Estimated by a model fitted to DFT

At the ML-predicted HSE06 level, Te at a site normally held by Si adjacent to Cl substituting for C in 4H-SiC (remark: shallow levels aren't counted) shows a ε(0/-1) referenced to the valence band edge of 2.97 eV. At the ML-HSE06 level, interstitial Cu directly beside interstitial Cu in diamond cubic Si [Fd-3m] (remark: shallow levels aren't counted) shows a transition level above valence band (+2/+1) of 0.55 eV.